Surrogate-model predictions

formula; method; remark; work of separation per unit area [J/m2]
monazite NdPO4(010) with an orthorhombic Ru4Si3(001) overlayer; estimated r2SCAN+rVV10; this method failed a lab check: work of separation; 0.91
I41md NbP(101) on Pm-3m BaSnO3(110); estimated r2SCAN+rVV10; this method failed a lab check: work of separation; 2.58
cubic ZrMo2(111) with a cubic MgAg(111) overlayer; estimated r2SCAN+rVV10; -; 3.05
tetragonal LaCuOSe(102) with an orthorhombic OsP2(101) overlayer; estimated r2SCAN+rVV10; -; 1.21
hexagonal ZnS(10-10) with a rhombohedral LaCuO2(01-12) overlayer; estimated r2SCAN+rVV10; -; 0.81
P63/mmc Ti3AlC2(0001) on I4/mmm Gd2BiO2(001); estimated r2SCAN+rVV10; -; 3.46
C15 MgCu2(111) with a tetragonal Pd4S(100) overlayer; estimated r2SCAN+rVV10; -; 3.82
P4/mmm CoPt(100) on C2/m Ni3Sn4(100); estimated r2SCAN+rVV10; -; 3.6